Estimates, from a fitted model

# ML-estimated static permittivity; ML-estimated heat of formation [eV per atom]
Yb6TeO12 15.8 -3.29
Li3.12P0.39As0.61O4 (Pnma) 6.3 -2.38
LiBrO3 6.6 -0.74
Eu2Al2Ga2SiO11 12.0 -3.13
CrF6 4.62 -2.03
Sr2Ti2ZnO7 43.7 -3.15
KInTe2O8 9.4 -1.45
Fe2W3O8 14.6 -1.85
Mg4Sb2O9 9.1 -2.50
CsNbMoO6 24.7 -2.42
Rb8Ta2O9 9.0 -2.30
CeMnTaO6 29.6 -3.03
cubic Li2MgGeSe4 (Fm-3m, #225) 9.3 -1.05
MgHfP2S8 8.8 -0.93
CaCo0.8832Fe0.0368Al0.16Si1.92O6 8.4 -2.95
LiVNiS4 13.9 -0.90
RbNa2GaO3 8.8 -1.92
K10Ti3C2O15 9.1 -2.40
CsPrHg4Mo2O10 15.3 -1.71
Sm4Ge2S3O7 15.5 -2.86
Sm0.31Y0.69VO4 11.2 -3.18
monoclinic Na3HSe2O8 (C2/c, #15) 6.3 -1.40
Ca2LaNbO6 30.5 -3.38
CaFeO2Br 10.8 -2.25
monoclinic LaSbO4 (P2/c, #13) 14.1 -2.67
LiBaNb2O6(OAg) 52 -2.63
Ba2MgWSe6 16.2 -1.37
cubic Dy12GeO20 (I23, #197) 15.2 -3.72
Sr4ErB3O10 10.5 -3.25
SCo0.92Y0.048Al0.112Si1.92O6 5.6 -2.27
Ba2ZrGeO6 22.7 -3.16
K2NdP2CO6 8.0 -2.53